Estimates, from a fitted model

# ML-estimated elastic stiffness constant C12 [GPa]; ML-estimated bulk modulus [GPa]; ML-estimated Debye temperature [K]
Mg0.2Ta0.8ZnO3 (Pm-3m) is 133 164 416
Fe0.3Cu0.7 is 115 134 350
InAg4BTeO8 is 75 92 264
Y2SeO2 is 78 114 415
Mn0.2Cr0.8 is 64 159 548
Cu0.54Sr0.46 is 23.9 27.2 179
Ni2Ge is 153 178 339
Fe0.09Ni0.91 is 137 189 455